Surrogate-model predictions

TiSb2(112) on a WS2(0001) substrate was studied in ML-predicted r2SCAN+rVV10 (remark: this method failed a lab check: work of separation), where its work of interfacial separation equals 0.39 J/m2.
Within ML-predicted r2SCAN+rVV10, LaCuO2(01-12) on a Pb2ZrTiO6(110) [perovskite (100)] substrate is found to have a work of interfacial separation of 1.67 J/m2.
Hf3Si2(110) on a Ca2Si(001) substrate was studied in ML-predicted r2SCAN+rVV10 (remark: this method failed a lab check: work of separation), where its work of interfacial separation equals 2.09 J/m2.
Within ML-predicted r2SCAN+rVV10, the Cu(001)/ZnAl2O4(001) interface (remark: this method failed a lab check: a work of adhesion's change between two substrates) is found to have a work of separation (WoS) of 0.99 J/m2.
Within ML-predicted r2SCAN+rVV10, Pm-3n Nb3Au(110) on F-43m InSb(110) (remark: this method failed a lab check: work of separation) is found to have a work of interfacial separation of 2.49 J/m2.
V3B2(100) on a BaPd(010) substrate was studied in ML-predicted r2SCAN+rVV10, where its work of interfacial separation equals 1.99 J/m2.
I4/mcm Ni2B(211) on Fm-3m TbN(100) was studied in ML-predicted r2SCAN+rVV10 (remark: this method failed a lab check: work of separation), where its work of interfacial separation equals 2.45 J/m2.
Al(100) on a Nb2AlC(0001) substrate was studied in ML-predicted r2SCAN+rVV10, where its work of interfacial separation equals 4.28 J/m2.
Within ML-predicted r2SCAN+rVV10, RbLaSe2(10-14) on a zinc-blende BN(110) substrate is found to have a work of interfacial separation of 0.39 J/m2.
Ti5Se4(100) on a cubic GeTe(110) substrate was studied in ML-predicted r2SCAN+rVV10 (remark: this method failed a lab check: work of separation), where its work of interfacial separation equals 0.44 J/m2.
Within ML-predicted r2SCAN+rVV10, Mo2N(101) on a TlI(010) substrate (remark: this method failed a lab check: work of separation) is found to have a work of interfacial separation of 1.28 J/m2.
Fe3C(010) on an AlAs(110) substrate was studied in ML-predicted r2SCAN+rVV10 (remark: this method failed a lab check: work of separation), where its work of interfacial separation equals 2.16 J/m2.
Within ML-predicted r2SCAN+rVV10, Hf2S(0001) on a ZrH2(101) substrate is found to have a work of interfacial separation of 3.26 J/m2.
Within ML-predicted r2SCAN+rVV10, Bi2GeTe4(0001) on a BaZnO2(0001) substrate is found to have a work of interfacial separation of 0.35 J/m2.
F-43m HfPdSn(110) on I-42d AgAlTe2(110) was studied in ML-predicted r2SCAN+rVV10, where its work of interfacial separation equals 1.81 J/m2.
AlTi4N3(0001) on a LuRh2(111) substrate was studied in ML-predicted r2SCAN+rVV10, where its work of interfacial separation equals 5.51 J/m2.
Pm-3m BaMoO3(100) on I4/mcm TiSb2(112) was studied in ML-predicted r2SCAN+rVV10, where its work of interfacial separation equals 1.66 J/m2.
Within ML-predicted r2SCAN+rVV10, the Al3Sc(111)/Ta2B(101) interface (remark: this method has passed no lab check, and failed one on pairs that react) is found to have a work of separation (WoS) of 3.73 J/m2.
the Al3Sc(111)/N-terminated Ti3AlN(001) interface was studied in ML-predicted r2SCAN+rVV10 (remark: this method has passed no lab check, and failed one on pairs that react), where its work of separation (WoS) equals 2.46 J/m2.
TiAlN2(110) [rock salt (100)] on a body-centered cubic W(110) substrate was studied in ML-predicted r2SCAN+rVV10, where its work of interfacial separation equals 2.56 J/m2.
Within ML-predicted r2SCAN+rVV10, hexagonal Co(10-11) on a ScPt(110) substrate is found to have a work of interfacial separation of 3.27 J/m2.
R-3m Bi2GeTe4(0001) on F-43m BeSe(111)A was studied in ML-predicted r2SCAN+rVV10, where its work of interfacial separation equals 0.3 J/m2.
Within ML-predicted r2SCAN+rVV10, V3Sb(111) on a SrGa2Te4(110) substrate (remark: this method failed a lab check: work of separation) is found to have a work of interfacial separation of 2.55 J/m2.
Within ML-predicted r2SCAN+rVV10, the La(111)/NiGe(210) interface (remark: this method has passed no lab check, and failed one on pairs that react) is found to have a work of separation (WoS) of 2.95 J/m2.